melt-quenched amorphous 53.5HfO2·34.3SiO2·11.1ZrO2·1Bi2O3 by ML-r²SCAN+rVV10 (remark: a learned potential made the glass) → formation energy -3.4 eV/atom
Ce3HfO7 (space group No. 63) by ML-r²SCAN+U → estimated band gap 0.0 eV
Sn2P2Au6 (space group No. 36) by ML-HSEsol (remark: without LO-TO splitting) → top optical phonon 361 cm⁻¹
Ag3TaTe4 (space group No. 215), hydrogen interstitial (H_i) by an ML model of the study of a defect (r²SCAN, against HSE06's band edges) (remark: further charges may be stable) → defect's formation energy in mid-gap, under the growth that favours it 1.8 eV
RaSrCaThPo5 (space group No. 10) by ML-r2SCAN → mean electron mass 0.6 electron masses
magnesium metavanadate (MgV2O6) (space group No. 60) by ML-r2SCAN (remark: without LO-TO splitting) → top optical phonon 927 cm⁻¹
Zr3Ir2Zn (space group P1) by ML-r2SCAN → energy of formation -0.8 eV per atom
SiSnO3 (space group No. 38), (100) facet by ML-r²SCAN+rVV10 → ionization potential 6.0 eV
SrCaAs2 (space group No. 189) by ML-r²SCAN+rVV10 → shear modulus 29 GPa
KMn8O16 (space group No. 46), potassium diffusion via vacancies, ion charge: 2, path: the easiest by ML-HSE06 on a learned potential's paths → migration barrier 1.1 eV
Ta2Ge5Se3F20 (space group No. 2) by ML-r²SCAN+rVV10 → hole mass 5 m_e
Ba7V(BO3)6 (space group No. 148), at T = 300 K by ML-r²SCAN+U → isotopically pure lattice thermal conductivity 1.1 W/(m K)
ZnAl2SiSb4 (space group P3m1) by ML-G0W0 with spin-orbit coupling → estimated band gap 0.5 eV
melt-quenched amorphous 71SiO2·18.3Sc2O3·10.7MgO by an ML model of a learned potential → density 2.7 g/cm³
MnZrO3 (space group R3c) by ML-r2SCAN → mean linear thermal expansion at 300 K 7 ppm/K
Ba3PtZrTe2C4 (space group No. 9) by ML-HSE06 → estimated band gap 0.9 eV
Ba2RhH5 (space group No. 107), hydrogen monovacancy (V_H), under the most favorable growth conditions for the defect by ML-r²SCAN with HSE06 band edges (remark: further charges may be stable) → formation energy with Fermi level in mid gap 0.4 eV
Sr3Fe2WO9 (space group No. 12) by ML-HSE06 → electronic permittivity 4.8
lanthanum monoselenide (100) on a hexaindium heptasulfide (100) substrate by ML-r²SCAN+rVV10 with HSE06 band edges (remark: this method failed a lab check) → electron barrier 0.0 eV
AgCoGaSe3 (space group No. 14), (111) facet by ML-r2SCAN → ionization potential 5.6 eV
HfTa3C4 (space group No. 164), (0001) facet by ML-r2SCAN → work function 4.1 eV
NiScON (space group No. 123) by ML-r²SCAN and PBEsol+U → static permittivity 30
Ag7Zn (space group No. 187) by ML-r2SCAN → shear modulus 29 GPa
potassium difluoroiodate (KIO2F2) (space group No. 29) by ML-HSE06 → electronic permittivity 2.5